Q: What does ML-r2SCAN+rVV10 give for In1 Mg1 Se5 Sn2 (P6/mmm)?
A: The CIE L* is 64.2.

Q: What does ML-r²SCAN give for Cu21 Li1 Nb3 Pt1 (P3m1)?
A: The minimum plasma frequency is 2.07 eV.